{"compound": "amorphous Si69Co31 oxynitride with 63% N", "method": "ML-r²SCAN with HSE06's shift", "remark": "a learned potential made the glass; this method failed a lab check", "estimated Tauc band gap [eV]": 3.7}
{"compound": "a-Sc–Ge–O (19 at.% Sc, 17.5 at.% Ge and 63.5 at.% O)", "method": "ML-r²SCAN with HSE06's shift", "remark": "a learned potential made the glass; this method failed a lab check", "estimated Tauc band gap [eV]": 5.1}
{"compound": "a-Al–P–O (20.3 at.% Al, 14.1 at.% P and 65.6 at.% O)", "method": "ML-r²SCAN with HSE06's shift", "remark": "a learned potential made the glass; this method failed a lab check", "estimated Tauc band gap [eV]": 6.8}
{"compound": "a-GeTeSe (atomic ratio Ge:Te:Se = 21:21:58)", "method": "ML-r²SCAN with HSE06's shift", "remark": "a learned potential made the glass; this method failed a lab check", "estimated Tauc band gap [eV]": 1.3}
{"compound": "a-Si–Ge–O–N (21.8 at.% Si, 13.9 at.% Ge, 50.2 at.% O and 14.1 at.% N)", "method": "ML-r²SCAN with HSE06's shift", "remark": "a learned potential made the glass; this method failed a lab check", "estimated Tauc band gap [eV]": 4.6}
{"compound": "a-Ga–Sn–Ge–O (13.5 at.% Ga, 12.5 at.% Sn, 9.6 at.% Ge and 64.4 at.% O)", "method": "ML-r²SCAN with HSE06's shift", "remark": "a learned potential made the glass; this method failed a lab check", "estimated Tauc band gap [eV]": 2.9}
{"compound": "a-Sn–Ga–Zn–In–O (19.9 at.% Sn, 11.4 at.% Ga, 4.1 at.% Zn, 1.5 at.% In and 63.2 at.% O)", "method": "ML-r²SCAN with HSE06's shift", "remark": "a learned potential made the glass; this method failed a lab check", "estimated Tauc band gap [eV]": 2.4}
{"compound": "a-Si–P–Zr–O–N (27 at.% Si, 6.4 at.% P, 4.1 at.% Zr, 31.3 at.% O and 31.3 at.% N)", "method": "ML-r²SCAN with HSE06's shift", "remark": "a learned potential made the glass; this method failed a lab check", "estimated Tauc band gap [eV]": 3.8}
{"compound": "a-Si–Al–O–N (34.5 at.% Si, 7.1 at.% Al, 15.8 at.% O and 42.6 at.% N)", "method": "ML-r²SCAN with HSE06's shift", "remark": "a learned potential made the glass; this method failed a lab check", "estimated Tauc band gap [eV]": 4.9}
{"compound": "a-Al–Hf–Y–Ta–O (15.2 at.% Al, 10.8 at.% Hf, 5.8 at.% Y, 4.3 at.% Ta and 63.9 at.% O)", "method": "ML-r²SCAN with HSE06's shift", "remark": "a learned potential made the glass; this method failed a lab check", "estimated Tauc band gap [eV]": 5.2}
{"compound": "a-Si–La–Zr–O–N (20.9 at.% Si, 16.9 at.% La, 1.6 at.% Zr, 41.2 at.% O and 19.4 at.% N)", "method": "ML-r²SCAN with HSE06's shift", "remark": "a learned potential made the glass; this method failed a lab check", "estimated Tauc band gap [eV]": 4.2}
{"compound": "a-MgSbS (atomic ratio Mg:Sb:S = 29:16:55)", "method": "ML-r²SCAN with HSE06's shift", "remark": "a learned potential made the glass; this method failed a lab check", "estimated Tauc band gap [eV]": 2.3}
{"compound": "a-InGeTeS (atomic ratio In:Ge:Te:S = 7:11:43:39)", "method": "ML-r²SCAN with HSE06's shift", "remark": "a learned potential made the glass; this method failed a lab check", "estimated Tauc band gap [eV]": 0.8}
{"compound": "a-AsSbTe (atomic ratio As:Sb:Te = 54:11:35)", "method": "ML-r²SCAN with HSE06's shift", "remark": "a learned potential made the glass; this method failed a lab check", "estimated Tauc band gap [eV]": 0.6}
{"compound": "amorphous Ge46Ba35Ta19 oxide", "method": "ML-r²SCAN with HSE06's shift", "remark": "a learned potential made the glass; this method failed a lab check", "estimated Tauc band gap [eV]": 5.0}
{"compound": "amorphous C44B29Si27 oxide", "method": "ML-r²SCAN with HSE06's shift", "remark": "a learned potential made the glass; this method failed a lab check", "estimated Tauc band gap [eV]": 7.0}
{"compound": "amorphous B58Al38Zn4 oxide", "method": "ML-r²SCAN with HSE06's shift", "remark": "a learned potential made the glass; this method failed a lab check", "estimated Tauc band gap [eV]": 6.6}
{"compound": "amorphous Nb58Ti24Zn18 oxide", "method": "ML-r²SCAN with HSE06's shift", "remark": "a learned potential made the glass; this method failed a lab check", "estimated Tauc band gap [eV]": 4.1}
{"compound": "a-Sn–Zr–O (25 at.% Sn, 8.3 at.% Zr and 66.7 at.% O)", "method": "ML-r²SCAN with HSE06's shift", "remark": "a learned potential made the glass; this method failed a lab check", "estimated Tauc band gap [eV]": 3.0}
{"compound": "a-Al–Ca–B–Si–O (14.7 at.% Al, 11 at.% Ca, 8.6 at.% B, 6.5 at.% Si and 59.1 at.% O)", "method": "ML-r²SCAN with HSE06's shift", "remark": "a learned potential made the glass; this method failed a lab check", "estimated Tauc band gap [eV]": 6.3}
{"compound": "a-Si–Zr–P–O (18.6 at.% Si, 9.8 at.% Zr, 4.2 at.% P and 67.4 at.% O)", "method": "ML-r²SCAN with HSE06's shift", "remark": "a learned potential made the glass; this method failed a lab check", "estimated Tauc band gap [eV]": 5.9}
{"compound": "a-GeSiTe (atomic ratio Ge:Si:Te = 18:11:71)", "method": "ML-r²SCAN with HSE06's shift", "remark": "a learned potential made the glass; this method failed a lab check", "estimated Tauc band gap [eV]": 0.7}
{"compound": "amorphous Zr4Se75Te21", "method": "ML-r²SCAN with HSE06's shift", "remark": "a learned potential made the glass; this method failed a lab check", "estimated Tauc band gap [eV]": 1.0}
{"compound": "a-Si–Al–O–N (23.5 at.% Si, 17.8 at.% Al, 28.8 at.% O and 29.9 at.% N)", "method": "ML-r²SCAN with HSE06's shift", "remark": "a learned potential made the glass; this method failed a lab check", "estimated Tauc band gap [eV]": 5.1}